At the ML-r2SCAN level, LaGa2Zn4 (P42/mnm) shows a colour CIELAB (L*) of 84. According to ML-r2SCAN, RhPtTiScSr (I4̄m2, No. 119) has a colour CIELAB (L*) of 73.